Approximate values from a learned model (not simulated directly)

Crystal  Space group  System  Functional  Remark  Result
Rb3Bi2IrF12  Pna21  -  ML-r²SCAN  without LO-TO splitting  highest Γ-point phonon frequency 538 cm⁻¹
ZnZrSi2O7  C2  antisite zirconium on the silicon sublattice, at the defect's most favorable μ limit  ML-r2SCAN with HSE06 band edges  further charges may be stable  defect formation energy E^f for a mid-gap Fermi level 1.67 eV
Fm-3m TiC(100) on P2/c ScTaO4(010)  -  -  ML-r2SCAN+rVV10 with HSE06 band edges  this method failed a lab check  n-type Schottky barrier height 1.95 eV
Tm2OsRuS6  Pnma  -  ML-r2SCAN+U  -  electron effective mass m* 1.45 mₑ
HfC/AlN(10-10) interface  -  -  ML-r²SCAN  -  interface energy per unit area 2.55 J/m²
YNi3/SiGe(110) interface  -  -  ML-r²SCAN  -  interface energy per unit area -0.37 J/m²
Zr2Pd/CdSe(10-10) interface  -  -  ML-r²SCAN  -  interface energy per unit area -0.37 J/m²
Si0.03125Ge0.96875/Ge heterojunction (substrate: GaAs(110))  -  -  ML-HSE06+SOC  this method failed a lab check  CBO (Ge relative to Si0.03125Ge0.96875) 0.01 eV
Ag(100)–single-layer Bi2Te3 interface  -  -  ML-r2SCAN+rVV10  -  unrelaxed W_sep 0.82 J/m²
amorphous cobalt-phosphorus (74 at.% Co and 26 at.% P)  -  -  ML-r²SCAN  a learned potential made the glass  material density 7.91 g/cc
SrTiO3/LaAl0.5Sc0.5O3 heterojunction (substrate: Sr0.5Ca0.5ZrO3(001))  -  -  an ML model of a dielectric-dependent hybrid+SOC  this method failed a lab check  CBO (LaAl0.5Sc0.5O3 relative to SrTiO3) 2.53 eV
β-AlIn0.25Ga0.75O3/β-AlGaO3 on β-Al0.25In0.25Ga1.5O3(010)  -  -  an ML model of a dielectric-dependent hybrid+SOC  this method failed a lab check  VBO (β-AlIn0.25Ga0.75O3 relative to β-AlGaO3) -0.08 eV